Output of a DFT surrogate (not calculations):

Calculations on CdTe(110) on top of BaCeO3(010) with ML-r2SCAN+rVV10 yield an interfacial dipole shift of 2.1 eV.
With ML-r2SCAN+rVV10, we obtain for RbSnI3 (P4/mbm) an estimated aV (lowest direct gap) of 4.3 eV.